Estimates, from a fitted model

Columns: ML-estimated dielectric constant; ML-estimated band gap [eV]; ML-estimated incompressibility [GPa]; ML-estimated thermal conductivity κ [W/m·K]; ML-estimated high-frequency dielectric constant
CuNiO7V2: 9.2 2.08 80 2.2 4.30
Fe3S3H18C6N4O9 [P-1]: 4.96 3.02 21.3 1.8 3.04
Ca0.54Sr0.46MnO3: 37.0 1.46 169 2.5 6.9
Ag2MoS4: 7.6 1.81 19.6 1.3 6.3
LiNO2 [Immm]: 5.8 3.13 26.0 2.6 2.52
Ge5O12Tl4: 13.0 3.44 43.4 2.3 3.83
Ca3LaO12Sb3: 14.9 4.45 149 2.2 3.64
KNbS2O9: 10.8 3.61 23.4 2.3 3.01